Values estimated by a neural network for materials that may not exist (not first-principles results).

compound	theory	remark	eWF [eV]
Ti<sub>3</sub>Sb/amorphous HfO<sub>2</sub> interface	ML-r2SCAN	a learned potential made the glass; this method failed a lab check	3.54
Sb<sub>3</sub>Si/amorphous HfO<sub>2</sub> interface	ML-r2SCAN	a learned potential made the glass; this method failed a lab check	4.41
crystalline Hf3W on amorphous ZrO2 with 4.5 O/nm² between them	ML-r2SCAN	a learned potential made the glass; this method failed a lab check	3.56
crystalline Re<sub>3</sub>MoC<sub>4</sub>/amorphous HfO<sub>2</sub> interface, with 4.5 interfacial O atoms per nm²	ML-r2SCAN	a learned potential made the glass; this method failed a lab check	5.06
Ti3Co on amorphous HfO2 with 7 O/nm² between them	ML-r2SCAN	a learned potential made the glass; this method failed a lab check	3.60
Ru<sub>3</sub>Os/amorphous HfSiO<sub>4</sub> interface	ML-r2SCAN	a learned potential made the glass; this method failed a lab check	4.63
PtFe/amorphous ZrO<sub>2</sub> interface	ML-r2SCAN	a learned potential made the glass; this method failed a lab check	4.74
LaSr on amorphous ZrO2	ML-r2SCAN	a learned potential made the glass; this method failed a lab check	3.55